Surrogate-model predictions (not calculations).

According to ML-r²SCAN, VMnFe₅Co (101) (C2/m) has a γ_surf of 2.6 J m-2.
According to ML-r²SCAN+rVV10, AlRh₂S₄ (100) (C2/m) has a γ_surf of 0.8 J m-2.
According to ML-r²SCAN, Dy₈Mg₈AsIr₇ (10-10) (P-62m) has a γ_surf of 1.2 J m-2.
At the ML-r²SCAN level, the (111) surface of LaIn7 (Fm-3m) shows a γ_surf of 0.5 J m-2.
At the ML-r²SCAN level, Pb₅Zr₃Mn₂O₁₅ (001) (Cm) shows a γ_surf of 0.8 J m-2.
According to ML-r²SCAN, LaMgNi₄ (311) (F-43m) has a γ_surf of 1.5 J m-2.
At the ML-r²SCAN+rVV10 level, Ca₂Y₄Nb₁₅Si₃ (001) (Cm) shows a γ_surf of 0.9 J m-2.
According to ML-r²SCAN, the (110) surface of Sr3PbO4 (I-43m) has a γ_surf of 0.7 J m-2.
At the ML-r²SCAN level, Ir₂CuGa (211) (Fm-3m) shows a γ_surf of 2.2 J m-2.
At the ML-r²SCAN level, the (100) surface of Cd2GaO2N (Cmc21) shows a γ_surf of 1.0 J m-2.
At the ML-GGA-PBEsol level, Ir₂Zn₂Si (01-11) (P-3m1) shows a γ_surf of 1.5 J m-2.
At the ML-r²SCAN level, Rh₃Ir₅Sb₈Se₆S₂ (011) (P1) shows a γ_surf of 1.1 J m-2.
According to ML-r²SCAN, Sc₂Fe₃Ge (11-23) (P6₃/mmc) has a γ_surf of 2.0 J m-2.
At the ML-r²SCAN+rVV10 level, Sr₂Au₂Bi (201) (P4/mbm) shows a γ_surf of 0.7 J m-2.
At the ML-r²SCAN level, the (011) surface of Fe3H11 (P21/c) shows a γ_surf of 0.4 J m-2.
According to ML-r²SCAN, the (010) surface of BaInAsSe (Pca21) has a γ_surf of 0.4 J m-2.
At the ML-r²SCAN+rVV10 level, TiPd₂Zn (301) (I4/mmm) shows a γ_surf of 2.1 J m-2.
According to ML-r²SCAN, Y₄TiN₄ (130) (Cmc2₁) has a γ_surf of 1.2 J m-2.
At the ML-r²SCAN level, SbAl₃ (0001) (P3m1) shows a γ_surf of 0.4 J m-2.
At the ML-r²SCAN level, Ba₅Cu₄ (100) (C2/m) shows a γ_surf of 0.3 J m-2.
At the ML-r²SCAN+rVV10 level, ordered K₀.₅Rb₁.₅GeO₂ (100) (Aem2) shows a γ_surf of 0.4 J m-2.
At the ML-r²SCAN level, MgRh₂In₂ (110) (P4/mbm) shows a γ_surf of 1.2 J m-2.
At the ML-r²SCAN+rVV10 level, the (0001) surface of Na2VCl6 (P-3) shows a γ_surf of 0.1 J m-2.
At the ML-r²SCAN level, KBaP (221) (F-43m) shows a γ_surf of 0.4 J m-2.